* SrSi₃S₅O₂ (space group No. 14): ML-DFT (r2SCAN) high-frequency dielectric constant ε_∞ (r2SCAN) 3.8
* SrIn₂O₆ (101̄1) (space group No. 162), from the bulk band edges: ML-DFT (r2SCAN) IP 6.6 eV
* I4/m XeIF7(112) on Ibam SiSe2(010): ML-r2SCAN+rVV10 (remark: this method failed a lab check) work of separation 0.1 J m⁻²
* amorphous La46Zr32Nb22 oxide: ML-DFT (r2SCAN) (remark: a learned potential made the glass) static dielectric constant ε_0 24
* amorphous Te₀.₇₅Ga₀.₁Ge₀.₁Bi₀.₀₅: an ML model of a learned potential mass per unit volume 5.5 g/cm³
* Ca₉Zn₂Ga₆Ag₂F₆ (space group No. 139): ML-DFT (r2SCAN) estimated E_gap 0.0 eV
* TlSrCl₃ (space group No. 63): ML-DFT (r2SCAN) ΔH_f -2.2 eV/atom
* GeGa₄As₄Po (space group No. 160): ML-DFT (r2SCAN) high-frequency dielectric constant ε_∞ 14
* Rb2LiScF6 (space group Fm-3m): ML-DFT (r2SCAN) shear modulus of elasticity 26 GPa
* Al₂GeSe (space group No. 122), Fe_Al center: ML-r2SCAN with HSE06 band edges (remark: further charges may be stable) charge-state transition level (+1/0) referenced to the VBM 0.3 eV
* Sn(100) on Y2Si2O7(111) (thortveitite structure): ML-r2SCAN+rVV10 (remark: this method failed a lab check) work of separation 0.5 J m⁻²
* AlMo4Te4Se4 (space group F-43m), neutral Al vacancy, Al-rich: ML-DFT (r2SCAN) defect formation enthalpy ΔH_f 2.6 eV